Predictions of a model fitted to DFT for real and hypothetical materials

A Fe-on-K substitution (Fe(K)) in cesium potassium antimonide (CsK2Sb) (space group Fm-3m) (at the defect's most favorable μ limit) was studied in ML-r²SCAN+rVV10 with HSE06 band edges (remark: further charges may be stable), where its formation energy (EF = Eg/2) equals 2.38 eV. Within ML-r²SCAN, the (31-2) face of Sc6Fe2CSeS2 (space group C2/m) is found to have a vacuum work function of 3.37 eV. Within ML-r²SCAN+rVV10, thorium protactinium cobalt carbide (Th3PaCo12C4) (space group Pm-3m) is found to have a heat of formation of -0.11 eV atom⁻¹. Within ML-r²SCAN, crystalline Nb3MoC4 on top of amorphous hafnium silicate, with 2 O/nm² at the interface (remark: a learned potential made the glass) is found to have an unrelaxed interfacial separation energy per unit area of 1.79 J m-2. intermetallic Ca3K2Bi4 (space group Pnnm) was studied in ML-r²SCAN+rVV10, where its bare plasma frequency ωpl equals 1.11 eV. magnesium vanadium oxide (Mg4V3O7) (space group R-3) was studied in ML-r²SCAN+U and HSE06, where its high-frequency dielectric constant ε∞ equals 3.90. monolayer PdS2 on Ni(100) was studied in ML-r²SCAN+rVV10 with HSE06 band edges (remark: this method failed a lab check), where its electron injection barrier equals 0.80 eV. titanium zinc antimonide (Ti8ZnSb2) (space group C2/m) was studied in ML-r²SCAN, where its bare plasma frequency ωpl equals 1.31 eV. francium aluminum hydride (Fr3AlH6) (space group P2_1/c) was studied in ML-r²SCAN (remark: without LO-TO splitting), where its top zone-centre optical mode equals 1487 1/cm. Within ML-r²SCAN, amorphous Hf78Ba22 oxide (remark: a learned potential made the glass) is found to have a low-frequency dielectric constant of 17.0. Zr6SiPd2Rh3 (space group P2/m) was studied in ML-r²SCAN, where its K0 equals 151 GPa. amorphous Cu68Mo32 was studied in ML-r²SCAN (remark: a learned potential made the glass), where its per-atom formation energy equals 0.26 eV atom⁻¹. AlAs0.6875Sb0.3125/In0.5625Al0.4375As on GaP0.3125Sb0.6875(001) was studied in ML-HSE06 + spin-orbit coupling (remark: this method failed a lab check), where its valence-band offset (first layer minus the second layer) equals 0.13 eV. Within ML-r²SCAN+rVV10, tantalum(110) in contact with yttrium orthovanadate (110) (remark: this method failed a lab check) is found to have a reversible work per unit area to separate the interface into two free surfaces of 2.11 J m-2. a ScPd/6H-SiC(0001) Schottky junction was studied in ML-r²SCAN with HSE06 band edges (remark: this method failed a lab check), where its electron injection barrier equals 1.12 eV. The (01-13) face of strontium arsenide (Sr2As) (space group P-3m1) was studied in ML-r²SCAN+D4, where its vacuum work function equals 2.50 eV.